ML estimates (not calculations):

We ran ML-r2SCAN with HSE06 band edges on manganese incorporated on the titanium sublattice (Mn_Ti) in PbTiO3 (lead(II) titanate) [P4mm, tetragonal] (remark: further charges may be stable) and found that its transition level above valence band (0/-1) is 1.40 eV.
We ran ML-r2SCAN+rVV10 on a (100)-oriented surface of BaNi2As2 [I4/mmm, tetragonal] and found that its surface energy is 0.94 J/m2.
We ran ML-r²SCAN on a dilute Al solute in In [P63/mmc] and found that its heat of solution from its element is 0.54 eV.
When PuTe (plutonium telluride) [P-6m2, hexagonal] is calculated with ML-r²SCAN, the shear modulus is 29.7 GPa.
We ran ML-r²SCAN on (In,Sc)Ox-inserted amorphous SiO2/HfO2 (inserted cations: 50% In, 50% Sc) (remark: a learned potential made the glass; this method failed a lab check; the HfO2 is largely crystalline) and found that its threshold shift is -0.121 V.
We ran ML-r²SCAN on non-crystalline Ta2O5-La2O3-Al2O3-TiO2 (molar ratio 64.2:14.2:10.4:11.3) (remark: a learned potential made the glass) and found that its static dielectric constant is 18.4.
When PdTi5 [F-43m, cubic] is calculated with ML-r²SCAN (remark: without LO-TO splitting), the top optical phonon is 308 cm-1.
We ran ML-r2SCAN+rVV10 on Be4Se3O [P-4m2, tetragonal] and found that its mean lattice thermal conductivity with one isotope of each element at 300 K by the Boltzmann equation in r2SCAN is 65 W/(m K).
We ran ML-r²SCAN on ZnB6Te2Rh18 [Cmmm] and found that its bulk modulus is 230 GPa.
When a (100)-oriented surface of monoclinic strontium metaniobate (from the bulk band edges) is calculated with ML-r²SCAN, the ionization energy is 6.94 eV.
We ran ML-r2SCAN with HSE06 band edges on Sc on ZnO(000-1) (remark: this method failed a lab check) and found that its electron barrier is -0.10 eV.
When tungsten incorporated on the oxygen sublattice (W_O) in Ag2SeO3 (silver(I) selenite) [P2_1/c, monoclinic] is calculated with ML-r2SCAN with HSE06 band edges (remark: further charges may be stable), the transition level above valence band (0/-1) is 2.20 eV.